Rough figures, taken from calculations and perturbed at random

* baddeleyite (ZrO2), Ge atom occupying a Zr site next to a missing Zr atom: approximate HSE06 (remark: the host may rearrange around Ge_Zr–v_Zr(-2); Ge_Zr–v_Zr(-4) may not be converged) -2/-4 thermodynamic level below the CBM 3.35 eV
* silicon, Te_Si substitutional defect next to the Te-on-Si substitution: approximate HSE06 CBM-referenced depth of ε(+2/+1) 0.25 eV